Estimated by a model fitted to DFT

ML-HSE06 run on sphalerite (ZnS), As on S's site next to Ta on Zn's site (remark: shallow levels aren't counted) finished: transition level above valence band (+1/0) = 0.49 eV
ML-HSE06 run on Ge-I, Si on Ge's site next to interstitial Fe finished: energy gain upon Si_Ge(0) + Fe_i(0) → Si_Ge–Fe_i(0) = 0.09 eV
surrogate HSE06 run on 4H-SiC, Mn_i defect and Au on the C sublattice side by side finished: defect-pair binding energy for Au_C(0) + Mn_i(+1) → Au_C–Mn_i(+1) = 2.07 eV
surrogate HSE06 run on theta-Al2O3, P_Al-W_Al complex (remark: shallow levels aren't counted) finished: thermodynamic -1/-2 level above the valence band = 5.65 eV
ML-estimated r2SCAN run on BAs (F-43m), interstitially diffusing N, q = 0, zinc-blende finished: long-range migration barrier = 1.48 eV
ML-estimated HSE06 run on crystalline InGaZnO4, with Ga and Zn ordered in rows, one Li atom in place of a host Zn atom as a nearest neighbour of the Fe-on-In substitution finished: fixed-charge binding energy for Fe_In(0) + Li_Zn(-1) → Fe_In–Li_Zn(-1) = 0.01 eV
surrogate HSE06 run on α-quartz GeO2 (P3121), S on O's site next to Y on Ge's site (remark: shallow levels aren't counted) finished: ε(+3/+1) measured down from the conduction band edge = 3.96 eV
surrogate HSE06 run on zinc-blende AlAs (F-43m), substitutional Na on the Al site paired with the Ca-on-Al substitution at nearest-neighbour distance finished: fixed-charge binding energy for Ca_Al(-1) + Na_Al(-2) → Ca_Al–Na_Al(-3) = -0.69 eV
estimated r2SCAN run on InP, P-site C with an adjacent P vacancy with charge 0, zinc-blende finished: migration barrier = 2.31 eV
surrogate HSE06 run on wurtzite ZnO (P63mc), substitutional Ga on the Zn site and one C atom in place of a host Zn atom on neighbouring sites finished: binding energy for E_F pinned at mid-gap = -0.65 eV
ML-HSE06 run on β-Ga2O3, 1NN complex of the La-on-Ga substitution with the Fe-on-Ga substitution (remark: shallow levels aren't counted) finished: position of the 0/-1 level above the VBM = 3.73 eV
ML-predicted HSE06 run on β-Si3N4 (P63/m), Li on Si's site next to Ta on Si's site finished: stabilization energy of the pair in Li_Si(-2) + Ta_Si(+1) → Li_Si–Ta_Si(-1) = 1.74 eV
ML-estimated HSE06 run on Hf0.5Zr0.5O2 in hafnia's polar orthorhombic form, with Hf and Zr in alternate (001) planes, Be_Zr-N_i complex finished: binding energy associated with Be_Zr(-2) + N_i(-1) → Be_Zr–N_i(-3) = 0.15 eV
surrogate HSE06 run on hexagonal La2O3, Ge on La's site next to Mn on La's site finished: binding energy (positive if they attract) (Ge_La(-1) + Mn_La(-1) → Ge_La–Mn_La(-2)) = 0.24 eV
estimated HSE06 run on baddeleyite (ZrO2), nearest-neighbor pair of hafnium substituting for zirconium and a copper atom occupying a zirconium site (remark: shallow levels aren't counted) finished: transition level above valence band (-1/-2) = 1.97 eV
surrogate HSE06 run on cubic Y2O3 (Ia-3), Be on Y's site next to Ca on Y's site finished: E_B (neutral) = 1.15 eV
ML-predicted HSE06 run on α-SnO (P4/nmm), interstitial Be next to interstitial H finished: binding energy of the complex formed via Be_i(+2) + H_i(+1) → Be_i–H_i(+3) = -0.28 eV
ML-HSE06 run on wurtzite GaN, one F atom in place of a host N atom immediately neighbouring interstitial O (remark: shallow levels aren't counted) finished: +2/0 level, VBM-referenced = 0.79 eV
ML-predicted r2SCAN run on GaSb (F-43m), interstitial Ta in charge state +2, zinc-blende finished: migration barrier = 1.56 eV
ML-estimated HSE06 run on diamond cubic Si (Fd-3m), Bi_Si-Cr_Si pair (remark: shallow levels aren't counted) finished: (+1/0) level measured from the valence band maximum = 1.07 eV
surrogate r2SCAN run on Y3Al5O12 (Ia-3d), Cl hopping via vacancies, garnet, on O's site, paired with a vacancy of O, charge +3 finished: diffusion barrier = 1.91 eV
ML-HSE06 run on GaAs, vacancy-mediated C_As (V_As partner), q = 0, zinc-blende finished: activation energy for migration = 2.58 eV
ML-estimated HSE06 run on polar orthorhombic HfO2, W on the Hf sublattice paired with Mg occupying one Hf site at nearest-neighbour distance finished: binding energy (positive if they attract) (Mg_Hf(-2) + W_Hf(+1) → Mg_Hf–W_Hf(-1)) = 0.56 eV
surrogate HSE06 run on C (Fd-3m), Fe in interstitial configuration carrying total charge +1, diamond-cubic finished: migration energy = 1.23 eV